Surrogate-model predictions for possibly hypothetical materials

At the ML-r²SCAN with HSE06 band edges level, a ZrRu contact on Ga2AsSb(001) (remark: this method failed a lab check) shows an electron barrier of 0.01 eV.
At the ML-r²SCAN with HSE06 band edges level, a WGe2 contact on GaN(0001) (remark: this method failed a lab check) shows an electron barrier of 1.25 eV.
At the ML-r²SCAN with HSE06 band edges level, ZrRu2 on BeTe(001) (remark: this method failed a lab check) shows an electron barrier of 1.81 eV.
At the ML-r²SCAN with HSE06 band edges level, a Pd2Ga contact on α-Ga2O3(11-20) (remark: this method failed a lab check) shows an electron barrier of 0.96 eV.
According to ML-r²SCAN with HSE06 band edges, an YAu contact on Ge(110) (remark: this method failed a lab check) has an electron barrier of 0.48 eV.
At the ML-r²SCAN with HSE06 band edges level, a Lu5Si3 contact on Si(001), with interfacial Au (remark: this method failed a lab check) shows an electron barrier of 0.19 eV.
At the ML-r²SCAN with HSE06 band edges level, a ScCo contact on BeTe(110) (remark: this method failed a lab check) shows an electron barrier of 1.31 eV.
At the ML-r²SCAN with HSE06 band edges level, an IrGe contact on AlGaN2(0001) (remark: this method failed a lab check) shows an electron barrier of 2.02 eV.